Bi2ZnS4 (Fd-3m) by ML-r2SCAN+rVV10 -> hole effective mass m$_{h}$* 0.85 m₀
NiAu2O4 (Fd-3m), Ni on Au's site by ML-HSE06 hybrid DFT (remark: further charges may be stable) -> acceptor ionization energy (0/-) 1.15 eV
Cr$_{3}$MoO$_{6}$ (R3) by an ML model of an optimally tuned hybrid with spin-orbit coupling -> estimated bandgap energy 2.85 eV
single-layer indium monoselenide on a zinc(10$\bar{1}$0) electrode by ML-r2SCAN+rVV10 -> rigid work of separation 0.33 J/m²
cubic sodium bromide (110)/tetragonal tin dioxide (101) junction by ML-r2SCAN+rVV10 (remark: this method failed a lab check) -> interface separation energy 0.69 J/m²
crystalline HfTaN$_{2}$ on a-HfO$_{2}$, with 2 O/nm² at the interface by ML-r2SCAN meta-GGA (remark: a learned potential made the glass; this method failed a lab check) -> gate electrode EWF 4.53 eV
NiAl(110) on Y2Si2O7(110) (thortveitite structure) by ML-r2SCAN+rVV10 (remark: this method failed a lab check) -> work of interfacial separation per unit area 0.96 J/m²
Mn (I$\bar{4}$3m), dilute-limit Ca incorporation by ML-r2SCAN meta-GGA -> heat of solution with respect to the pure elemental solute 1.28 eV
C$_{16}$H$_{23}$NO$_{8}$ (P1), F$_{\mathrm{O}}$ center by ML-r2SCAN with HSE06 band edges (remark: further charges may be stable) -> acceptor ionization energy (0/-) 4.27 eV
InPO4 (Cmmm) by ML-r2SCAN meta-GGA -> ion-clamped dielectric constant (r²SCAN) 3.71
NiSiTe (Pbca) by ML-r2SCAN+rVV10 -> bulk modulus B 107 GPa
Hf$_{2}$ZrSc$_{2}$ (P4/mbm), (211) facet by an ML model of the study of adsorption in HSE06+D4 (starting from r2SCAN's structures) -> H adsorption energy (HSE06+D4) -1.38 eV
FeNi on a-HfO$_{2}$ by ML-r2SCAN meta-GGA (remark: a learned potential made the glass; this method failed a lab check) -> gate electrode EWF 4.26 eV
HfSnS$_{2}$O$_{2}$ (Cm) by ML-r2SCAN+rVV10 -> G-modulus 41.6 GPa
PaCoC$_{2}$ (P4/nmm) by ML-r2SCAN, quasi-harmonic to first order -> r²SCAN orientation-averaged coefficient of linear thermal expansion at 300 K 7.4 10⁻⁶/K
AuZn$_{3}$ (Pmmn) by ML-r2SCAN meta-GGA -> estimated bandgap energy 0.00 eV
YPd3 (Pnma) by ML-r2SCAN meta-GGA -> G-modulus 48.7 GPa
sodium niobate–lead titanate heterointerface, pseudomorphic on CaTiO$_{3}$(001) by an ML model of a dielectric-dependent hybrid + SOC (remark: this method failed a lab check) -> conduction band step from the first layer to the second layer 0.19 eV
KLaMo$_{2}$O$_{8}$ (C2/m), diffusion of interstitial O, ion charge: -2, path: the easiest by ML-HSE06 on a learned potential's paths -> migration energy ΔE$_{m}$ 0.90 eV
La2Sn6Ge3 (P-62m), Ge and Sn on each other's sites, charge: 0 by ML-r2SCAN meta-GGA -> energy required to interchange two atoms on nearby lattice sites -0.13 eV
Ca$_{3}$MgZn$_{8}$In$_{20}$ (Pbam) by ML-r2SCAN meta-GGA -> Drude plasma frequency 4.52 eV
SrAg$_{2}$GaGe (C2/m), (001) facet by ML-r2SCAN meta-GGA -> workfunction 3.30 eV
La$_{3}$AuO$_{6}$ (P$\bar{1}$), neutral V$_{\mathrm{O}}$ center, O-rich by ML-r2SCAN meta-GGA -> defect formation energy 2.43 eV
Bi$_{2}$TeSe$_{6}$ (C2/m) by ML-r2SCAN+rVV10 -> hole effective mass m$_{h}$* 0.52 m₀
SbAs$_{3}$Au$_{4}$Se$_{12}$ (R3m) by ML-r2SCAN+rVV10 -> formation energy from the elements -0.03 eV atom⁻¹
Cu$_{3}$NbTe$_{4}$ (P$\bar{4}$3m), H$_{\mathrm{i}}$ center by ML-HSE06 hybrid DFT (remark: further charges may be stable) -> acceptor ionization energy (0/-) 0.86 eV
melt-quenched amorphous Sn$_{0.46}$Si$_{0.43}$B$_{0.11}$O$_{1.59}$N$_{0.24}$ by ML-r2SCAN meta-GGA (remark: a learned potential made the glass) -> static dielectric constant ε$_{0}$ 10.1
TiCuSiAs (P-62m) by ML-PBEsol + SOC -> intrinsic resistivity at 300 K 31.4 uOhm cm
film of cubic zinc selenide (100) on orthorhombic silver metagermanate (001) by ML-r2SCAN+rVV10 with HSE06 band edges -> valence band step from the substrate to the film 0.25 eV
CaAg deposited on zinc oxide (0001) by ML-r2SCAN with HSE06 band edges (remark: this method failed a lab check) -> electron Schottky barrier -0.28 eV
Ta3Mo2Au (P4/mmm) by ML-r2SCAN meta-GGA -> estimated bandgap energy 0.00 eV
Mn$_{2}$HfS$_{6}$ (C2/m) by ML-r2SCAN+rVV10 (remark: without LO-TO splitting) -> highest-frequency Γ mode without LO–TO splitting 372 cm⁻¹